# Surrogate-model predictions for real and hypothetical materials (not first-principles results)

Calculations on a-Si38Ge32Te26Ag4 with ML-r2SCAN+rVV10 (remark: a learned potential made the glass) yield an E-modulus of 58 GPa.
Calculations on melt-quenched amorphous Si-Zr-Ca-O-N (cation ratio Si:Zr:Ca = 86:9:5, N/(N+O) = 0.33) with ML-r2SCAN+rVV10 (remark: a learned potential made the glass) yield an E-modulus of 118 GPa.
Calculations on a-Si0.86Al0.14O1.4N0.35 with ML-r2SCAN+rVV10 (remark: a learned potential made the glass) yield an E-modulus of 105 GPa.
With ML-r2SCAN+rVV10, we obtain for a-La2O3-ZrO2-Al2O3-Ta2O5 (molar ratio 24.2:43.8:16.4:15.6) (remark: a learned potential made the glass) an E-modulus of 106 GPa.
Calculations on a-La0.79B0.12Al0.09O1.09N0.27 with ML-r2SCAN+rVV10 (remark: a learned potential made the glass) yield an E-modulus of 75 GPa.
Calculations on a-Si0.91Bi0.09O0.94N0.68 with ML-r2SCAN+rVV10 (remark: a learned potential made the glass) yield an E-modulus of 129 GPa.
Calculations on amorphous Sn65W19Ge16 oxide with ML-r2SCAN+rVV10 (remark: a learned potential made the glass) yield an E-modulus of 93 GPa.
With ML-r2SCAN+rVV10, we obtain for amorphous Nb82In18 oxide (remark: a learned potential made the glass) an E-modulus of 71 GPa.